Estimates for ideal, clean interfaces

{"compound": "P6_3/mmc AuSn (10-10)/Fm-3m Ag (100)", "method": "ML-predicted r2SCAN+rVV10", "separation work [J/m2]": 1.59}
{"compound": "Pnma Co2Si(001) on Fm-3m Pb(111)", "method": "ML-predicted r2SCAN+rVV10", "separation work [J/m2]": 2.05}
{"compound": "Fd-3m NdPt2(100) on Fm-3m SrO(100)", "method": "ML-predicted r2SCAN+rVV10", "remark": "this method failed a lab check: work of separation", "separation work [J/m2]": 1.28}
{"compound": "Mo5Si3 (101) (W5Si3 type)–Ru (0001) interface", "method": "ML-predicted r2SCAN+rVV10", "remark": "this method has passed no lab check, and failed one on pairs that react", "ideal work of separation (W_sep) [J/m2]": 5.26}
{"compound": "Pnma Ru2Si (010)/F-43m CdTe (110)", "method": "ML-predicted r2SCAN+rVV10", "remark": "this method failed a lab check: work of separation", "separation work [J/m2]": 1.49}
{"compound": "P6/mmm YSi2 (10-11)/P2_1/m Ir4Si5 (100)", "method": "ML-predicted r2SCAN+rVV10", "separation work [J/m2]": 2.01}
{"compound": "P-62m Pd2Si(10-10) on P-3m1 MgI2(0001)", "method": "ML-predicted r2SCAN+rVV10", "remark": "this method failed a lab check: work of separation", "separation work [J/m2]": 0.45}
{"compound": "Fm-3m Pd (110)/Fm-3m Ca (100)", "method": "ML-predicted r2SCAN+rVV10", "separation work [J/m2]": 3.74}
{"compound": "I4/mcm Zr2Si (101)/I4_1/amd Mg2NF (100)", "method": "ML-predicted r2SCAN+rVV10", "remark": "this method failed a lab check: work of separation", "separation work [J/m2]": 1.57}
{"compound": "I4/m Nb5Se4 (100)/R3m BaTiO3 (11-20)", "method": "ML-predicted r2SCAN+rVV10", "remark": "this method failed a lab check: work of separation", "separation work [J/m2]": 0.55}
{"compound": "MgWO4 (−111) (wolframite type)–Ni (111) interface", "method": "ML-predicted r2SCAN+rVV10", "remark": "this method failed a lab check: a work of adhesion's change between two substrates", "ideal work of separation (W_sep) [J/m2]": 1.1}
{"compound": "NbC (110) (rock salt type)–Sr (111) interface", "method": "ML-predicted r2SCAN+rVV10", "remark": "this method has passed no lab check, and failed one on pairs that react", "ideal work of separation (W_sep) [J/m2]": 2.45}
{"compound": "Fm-3m ThP (100)/Pm-3m HoHg (100)", "method": "ML-predicted r2SCAN+rVV10", "separation work [J/m2]": 2.02}
{"compound": "Fm-3m PaAs(100) on P-3m1 SrZn2As2(10-11)", "method": "ML-predicted r2SCAN+rVV10", "remark": "this method failed a lab check: work of separation", "separation work [J/m2]": 1.22}
{"compound": "C2/m TiO (001)/P4/mmm PdHg (101)", "method": "ML-predicted r2SCAN+rVV10", "separation work [J/m2]": 2.11}
{"compound": "I-4 Ti3Ge (110)/Fd-3m MgCu2 (111)", "method": "ML-predicted r2SCAN+rVV10", "separation work [J/m2]": 2.95}
{"compound": "Pa-3 PdSb2 (100)/Fm-3m LaSb (100)", "method": "ML-predicted r2SCAN+rVV10", "separation work [J/m2]": 1.18}
{"compound": "Fm-3m ScAs (100)/Fd-3m C (100)", "method": "ML-predicted r2SCAN+rVV10", "remark": "this method failed a lab check: work of separation", "separation work [J/m2]": 2.87}
{"compound": "Im-3m Na(110) on Pnma GeS(100)", "method": "ML-predicted r2SCAN+rVV10", "remark": "this method failed a lab check: work of separation", "separation work [J/m2]": 0.61}
{"compound": "I4/mmm WSi2 (001)/Fm-3m ScB12 (100)", "method": "ML-predicted r2SCAN+rVV10", "separation work [J/m2]": 3.29}
{"compound": "Fd-3m TiW(111) [bcc (111)] on R-3c Ga2O3(10-11)", "method": "ML-predicted r2SCAN+rVV10", "remark": "this method failed a lab check: work of separation", "separation work [J/m2]": 4}
{"compound": "Pnma SrHfO3 (010)/Fm-3m LiI (100)", "method": "ML-predicted r2SCAN+rVV10", "separation work [J/m2]": 0.98}
{"compound": "I41/amd Sn(101) on Im-3m V(110)", "method": "ML-predicted r2SCAN+rVV10", "separation work [J/m2]": 3.11}
{"compound": "Pm-3n Nb3Pt (110)/Fm-3m AcH2 (110)", "method": "ML-predicted r2SCAN+rVV10", "separation work [J/m2]": 2.3}
{"compound": "P2_1/m HfS3 (001)/C2/m BaBiO3 (010)", "method": "ML-predicted r2SCAN+rVV10", "separation work [J/m2]": 0.55}
{"compound": "I4/mmm Ba2SnO4 (001)/Fm-3m BaO (100)", "method": "ML-predicted r2SCAN+rVV10", "separation work [J/m2]": 0.38}
{"compound": "P4/mmm Sr2Nb5O9 (001)/P6_3/mmc Zr2InN (0001)", "method": "ML-predicted r2SCAN+rVV10", "separation work [J/m2]": 2.46}
{"compound": "P-3m1 BaMg2As2 (0001)/P-3m1 Mg3Sb2 (0001)", "method": "ML-predicted r2SCAN+rVV10", "separation work [J/m2]": 1.51}
{"compound": "Ni2Si (100) (Co2Si type)–Ir (111) interface", "method": "ML-predicted r2SCAN+rVV10", "remark": "this method has passed no lab check, and failed one on pairs that react", "ideal work of separation (W_sep) [J/m2]": 4.24}
{"compound": "Fm-3m Yb (100)/Pm-3m NdCd (100)", "method": "ML-predicted r2SCAN+rVV10", "separation work [J/m2]": 2}
{"compound": "P63/mmc Ru(10-11) on P63/mmc C(0001)", "method": "ML-predicted r2SCAN+rVV10", "separation work [J/m2]": 0.86}
{"compound": "LaInO3 (001) (orthorhombic perovskite type)–Au (001) interface", "method": "ML-predicted r2SCAN+rVV10", "remark": "this method failed a lab check: a work of adhesion's change between two substrates", "ideal work of separation (W_sep) [J/m2]": 1.2}